crystal & space group & functional & mass density [g/cm3] \\
\hline
monoclinic Au2 Ba1 F8 Sn1 & P2/m & ML-r2SCAN+U+rVV10 & 6.68 \\
VPdSi2 & I4/mmm & ML-r2SCAN & 6.44 \\
trigonal Cl2 S1 Sr2 & P-3m1 & ML-r2SCAN+rVV10 & 3.14 \\
orthorhombic Au1 Mo1 Rh1 & Immm & ML-r2SCAN & 14.2 \\
SrRu4Zn2Al & R-3m & ML-r2SCAN & 7.71 \\
tetragonal Au4 Ba2 In1 Sn3 & P-4m2 & ML-r2SCAN & 9.7 \\
Am2F5 & C2/m & ML-r2SCAN+U & 8.75 \\
tetragonal Pt6 Zn1 & I4/mmm & ML-r2SCAN & 19.4 \\
C14H6BiBrN2O4 & P-1 & ML-r2SCAN+rVV10 & 2.75 \\
tetragonal Al1 Ba1 Cd2 & P4mm & ML-r2SCAN & 5.62 \\
La12Fe2Sb15Ru & Pmn21 & ML-r2SCAN+rVV10 & 6.70 \\
orthorhombic Mn1 Ni1 V1 & Imm2 & ML-r2SCAN & 7.42 \\